Estimates for ideal, clean interfaces

## γ-Ni(110) on a tetragonal Mo$_{3}$B$_{2}$(201) substrate
estimated r2SCAN+rVV10 results
work of separation W$_{sep}$: 4.79 J/m2

## hexagonal LiPd(10$\bar{1}$0) on a TiSi$_{2}$(001) (Cmcm) substrate
estimated r2SCAN+rVV10 results
work of separation W$_{sep}$: 3.17 J/m2

## bct In(110) on a cubic V$_{3}$Sn(100) substrate
estimated r2SCAN+rVV10 results
work of separation W$_{sep}$: 2.14 J/m2

## Pt$_{3}$Sn(111) on top of N-terminated Ti$_{3}$AlN(001)
estimated r2SCAN+rVV10 results
remark: this method has passed no lab check, and failed one on pairs that react
work of separation W$_{sep}$: 3.38 J/m2

## cubic TaC(100) on a tetragonal MnF$_{2}$(100) substrate
estimated r2SCAN+rVV10 results
remark: this method failed a lab check: work of separation
work of separation W$_{sep}$: 1.2 J/m2

## hexagonal TiB$_{2}$(0001) on a cubic Ir(110) substrate
estimated r2SCAN+rVV10 results
work of separation W$_{sep}$: 6.86 J/m2

## cubic CoAl(111) on a hexagonal Ti(0001) substrate
estimated r2SCAN+rVV10 results
work of separation W$_{sep}$: 5.45 J/m2

## body-centered cubic K(111) on a rhombohedral Bi$_{2}$Se$_{3}$(0001) substrate
estimated r2SCAN+rVV10 results
remark: this method failed a lab check: work of separation
work of separation W$_{sep}$: 0.93 J/m2

## P63/mmc Mo2GaC(10-10) on P42/mnm MgF2(110)
estimated r2SCAN+rVV10 results
remark: this method failed a lab check: work of separation
work of separation W$_{sep}$: 0.54 J/m2

## Zr(0001) on Li2O(110) (antifluorite structure)
estimated r2SCAN+rVV10 results
remark: this method failed a lab check: a work of adhesion's change between two substrates
work of separation W$_{sep}$: 1.74 J/m2

## orthorhombic Ta$_{5}$B$_{6}$(010) on a hexagonal AlN(11$\bar{2}$0) substrate
estimated r2SCAN+rVV10 results
remark: this method failed a lab check: work of separation
work of separation W$_{sep}$: 2.77 J/m2

## hexagonal NbN(10$\bar{1}$1) on a trigonal BaMg$_{2}$As$_{2}$(0001) substrate
estimated r2SCAN+rVV10 results
remark: this method failed a lab check: work of separation
work of separation W$_{sep}$: 2.24 J/m2

## orthorhombic Mg$_{2}$SiO$_{4}$(100) on an orthorhombic Ca$_{2}$Si(100) substrate
estimated r2SCAN+rVV10 results
work of separation W$_{sep}$: 1.38 J/m2

## Fm-3m Rh2P(111) on I41/amd LuVO4(100)
estimated r2SCAN+rVV10 results
remark: this method failed a lab check: work of separation
work of separation W$_{sep}$: 0.81 J/m2

## Fe(110) on top of ZnAl$_{2}$O$_{4}$(001)
estimated r2SCAN+rVV10 results
remark: this method failed a lab check: a work of adhesion's change between two substrates
work of separation W$_{sep}$: 1.35 J/m2

## tetragonal PbTiO$_{3}$(210) on a cubic GaAs(110) substrate
estimated r2SCAN+rVV10 results
work of separation W$_{sep}$: 0.7 J/m2

## C49 ZrSi$_{2}$(010) on a cubic BaSnO$_{3}$(100) substrate
estimated r2SCAN+rVV10 results
remark: this method failed a lab check: work of separation
work of separation W$_{sep}$: 2.72 J/m2

## scheelite-type SrZnF$_{4}$(001) on a cubic AlP(100) substrate
estimated r2SCAN+rVV10 results
work of separation W$_{sep}$: 1.8 J/m2

## TaN(112̄0) (P6̄2m)/rhombohedral RbLaS₂(101̄4)
estimated r2SCAN+rVV10 results
remark: this method failed a lab check: work of separation
work of separation W$_{sep}$: 0.78 J/m2

## cubic ZrMo$_{2}$(100) on a rhombohedral KPrO$_{2}$(10$\bar{1}$4) substrate
estimated r2SCAN+rVV10 results
remark: this method failed a lab check: work of separation
work of separation W$_{sep}$: 1.33 J/m2

## hexagonal YSi$_{2}$(11$\bar{2}$0) on a cubic PbS(110) substrate
estimated r2SCAN+rVV10 results
remark: this method failed a lab check: work of separation
work of separation W$_{sep}$: 0.71 J/m2

## Pmmn Ag3Sn(100) on I4/mcm Ta2Si(101)
estimated r2SCAN+rVV10 results
work of separation W$_{sep}$: 2.57 J/m2

## Co(0001) on top of TaSi$_{2}$(0001)
estimated r2SCAN+rVV10 results
remark: this method has passed no lab check, and failed one on pairs that react
work of separation W$_{sep}$: 4.45 J/m2

## hexagonal Re(0001) on a Mn5Si3-type Ti$_{5}$Si$_{3}$(10$\bar{1}$0) substrate
estimated r2SCAN+rVV10 results
work of separation W$_{sep}$: 5.22 J/m2

## Fd-3m LaRh2(100) on R-3m Bi2Te3(0001)
estimated r2SCAN+rVV10 results
remark: this method failed a lab check: work of separation
work of separation W$_{sep}$: 2.13 J/m2

## CoAl(110) on Ta2B(101) (CuAl2 structure)
estimated r2SCAN+rVV10 results
remark: this method has passed no lab check, and failed one on pairs that react
work of separation W$_{sep}$: 4.26 J/m2

## Pna21 CdP2(100) on Fm-3m Na2Te(110)
estimated r2SCAN+rVV10 results
work of separation W$_{sep}$: 0.64 J/m2

## rhombohedral Sr$_{2}$NBr(0001) on a tetragonal PtS(100) substrate
estimated r2SCAN+rVV10 results
work of separation W$_{sep}$: 0.48 J/m2

## face-centered cubic Pd(100) on an orthorhombic Ag$_{2}$BaSnS$_{4}$(010) substrate
estimated r2SCAN+rVV10 results
remark: this method failed a lab check: work of separation
work of separation W$_{sep}$: 1.81 J/m2

## full-Heusler Co$_{2}$MnGe(100) on a tetragonal ZnGeAs$_{2}$(100) substrate
estimated r2SCAN+rVV10 results
remark: this method failed a lab check: work of separation
work of separation W$_{sep}$: 2.66 J/m2

## Fe(110) on top of WSi-terminated W$_{5}$Si$_{3}$(110)
estimated r2SCAN+rVV10 results
remark: this method has passed no lab check, and failed one on pairs that react
work of separation W$_{sep}$: 4.91 J/m2

## Fd-3m Ge(100) on Pm-3m RbGeI3(110)
estimated r2SCAN+rVV10 results
work of separation W$_{sep}$: 0.56 J/m2